Approximate values: calculated results with some random noise added.

Estimated energy relative to the main interface site (in place of Ga, in the first atomic layer of GaAs) for Mg in place of Al or Ga at the interface of Al0.25Ga0.75As on GaAs(001) (1.56×10¹⁴ per cm²) (approximate HSE06): about 0.02 eV.
Approximate HSE06 puts the top of the highest hop in which the guest moves for Zn-vacancy-assisted migration of Zn-site Ti in zinc-blende SZn (neutral) at 1.16 eV.
Q: What is the approximate r2SCAN migration barrier (along [0 0 1]) for Co hopping between interstitial positions in orthorhombic N₂OSi₂ (+1 charge state, unpaired electrons: 2)? A: 0.97 eV.
In approximate r²SCAN+rVV10 with HSE06 band edges, the conduction offset (film less substrate) associated with a trigonal TiS₂(0001)/trigonal GeO₂(101̄0) junction is -0.77 eV.
Result for Mg-vacancy-assisted migration of Mg-site Li in rock-salt MgO (-3 charge state) (remark: The guest and the vacancy have formal charges of one sign, so they may repel, and be kept together only by the definition), approximate r2SCAN level, top of the highest hop in which the guest moves: 0.46 eV.
In approximate r²SCAN+rVV10, the unrelaxed work of separation associated with a Fe(110) contact to 1L SnS (remark: the sheet didn't stay whole) is about 3.16 J/m².
Modelling InSe/SnS₂ bilayer (remark: this method failed a lab check: barrier for holes) with approximate r²SCAN+rVV10 with HSE06 band edges, one finds that the hole barrier from the lower sheet into the upper is about -1.00 eV.
The value we adopt for the approximate r2SCAN upper bound on the migration barrier (in all three dimensions) of Ag migration by the interstitial mechanism in GeO2 (P42/mnm, rutile, charge +2, unpaired electrons: 1) is about 1.70 eV.
In this work, the segregation energy per defect for a Σ13(510) grain boundary in copper with interstitial sulfur at site 1 and the host atoms at the roomy site and the compressed site removed at the approximate r2SCAN level is about -0.85 eV.
Approximate r2SCAN segregation energy (from the interior of Si0.75Ge0.25) for Tl in place of Ge or Si at the interface of Si on Si0.75Ge0.25(001) (1.66×10¹⁴ per cm²) (remark: the alloy is an ordered stand-in): about 0.0 eV.
The value we adopt for the approximate HSE06 metastable transition level below conduction band (+1/0) of substitutional Be on the In site paired with substitutional C on the P site in zinc-blende InP is about 0.93 eV.
